Approximate values from a learned model for possibly hypothetical materials.

## Ta3NbRu [#12]
ML-HSE06 results
estimated VBM–CBM gap: 0.00 eV

## Li2VF4 [#74]
ML-HSE06 results
estimated VBM–CBM gap: 3.86 eV

## CaCd3Bi8S16 [#63]
ML-HSE06 results
estimated VBM–CBM gap: 1.73 eV

## MgCr2Se4 [#12]
ML-G0W0 with spin-orbit coupling results
estimated VBM–CBM gap: 1.44 eV

## HfO(C2O4) [#15]
ML-DD-r2SCANH with spin-orbit coupling results
estimated VBM–CBM gap: 6.50 eV

## Sc6Co2Ir [#71]
ML-HSE06 results
estimated VBM–CBM gap: 0.00 eV

## Mg3ZnSe4 [P-43m]
ML-DD-r2SCANH with spin-orbit coupling results
estimated VBM–CBM gap: 3.99 eV

## MnCa2As2 [#164]
ML-HSE06 results
estimated VBM–CBM gap: 1.62 eV

## Mg2SnRuO6 [#14]
ML-HSE06 results
estimated VBM–CBM gap: 1.89 eV

## CdInSbTe [I212121]
ML-HSE06 results
estimated VBM–CBM gap: 0.76 eV

## Cu2HgInSe2S2 [#5]
ML-HSE06+D3 results
estimated VBM–CBM gap: 0.00 eV

## CsNiUSe3 [Cmcm]
ML-HSE06 results
estimated VBM–CBM gap: 1.16 eV

## La10Te6H5Se4F5 [#1]
ML-HSE06 results
estimated VBM–CBM gap: 2.26 eV

## AlSb [#8]
ML-GW (G0W0 from r2SCAN) results
estimated VBM–CBM gap: 1.96 eV

## BiCrBO5 [#115]
ML-HSE06 results
estimated VBM–CBM gap: 0.79 eV

## Na4Ag4Bi2Br7Cl7 [#62]
ML-HSE06 results
estimated VBM–CBM gap: 3.38 eV